Machine-learning estimates for known or invented materials (not simulated directly)

Compound	Theory	n-type SBH [eV]
CuZn(110)/SnO2(101) interface	ML-r2SCAN+rVV10 with HSE06 band edges	-0.08